Estimated by a model fitted to DFT

Calculations on Fm3̄m potassium hexachloropalladate(IV) (110)/I4/mmm calcium peroxide (001) with ML-estimated r²SCAN+rVV10 yield a work of separation of 0.3 J/m². With ML-estimated r²SCAN+rVV10, we obtain for Fd-3m YPt2(100) on P-421c Pd4S(001) a work of separation of 4 J/m². With ML-estimated r²SCAN+rVV10, we obtain for Pbcm TlF(100) on F-43m BN(110) a work of separation of 0.4 J/m². Calculations on Pm3̄m YMg(110)/Fm3̄m zirconium carbide (100) with ML-estimated r²SCAN+rVV10 yield a work of separation of 2.1 J/m². With ML-estimated r²SCAN+rVV10, we obtain for R32 nickel subsulfide (011̄2)/Pnma chrome carbide (001) a work of separation of 3.8 J/m². Calculations on Fm3̄m lutetium monosulfide (100)/C2/m niobium diarsenide (201̄) with ML-estimated r²SCAN+rVV10 yield a work of separation of 2.1 J/m². With ML-estimated r²SCAN+rVV10, we obtain for P6/mmm MgB2(10-10) on Imm2 SrSi6N8(010) (remark: this method failed a lab check: work of separation) a work of separation of 2.7 J/m². Calculations on P4₂/mnm iridium oxide (100)/P6₃/mmc rhenium(101̄0) with ML-estimated r²SCAN+rVV10 yield a work of separation of 4.5 J/m². With ML-estimated r²SCAN+rVV10, we obtain for Pm3̄m PdCu₃(100)/Pnma dinickel silicide (100) a work of separation of 3.7 J/m². With ML-estimated r²SCAN+rVV10, we obtain for Pnna BiNbO4(010) on R-3 CaPtF6(01-12) a work of separation of 0.3 J/m². With ML-estimated r²SCAN+rVV10, we obtain for Cmcm chromium monoboride (010)/Cmcm nickel monoboride (010) a work of separation of 5.8 J/m². With ML-estimated r²SCAN+rVV10, we obtain for P42/mnm V8N(110) on P-4m2 InGaSb2(112) [zincblende (110)] (remark: this method failed a lab check: work of separation) a work of separation of 2.8 J/m². Calculations on I4/mcm copper dialuminide (211)/C2/m Pt₃Si(110) with ML-estimated r²SCAN+rVV10 yield a work of separation of 3.6 J/m². Calculations on P4/mmm BaNb₄O₆(001)/C2/m bismuth diselenide (100) with ML-estimated r²SCAN+rVV10 (remark: this method failed a lab check: work of separation) yield a work of separation of 1.1 J/m². Calculations on P3̄m1 praseodymium oxysulfide (0001)/R3̄m RbDyO₂(101̄4) with ML-estimated r²SCAN+rVV10 yield a work of separation of 1 J/m². With ML-estimated r²SCAN+rVV10, we obtain for Fd3̄m LaRu₂(111)/P6₃/mmc ZrNi₃(0001) a work of separation of 3.5 J/m².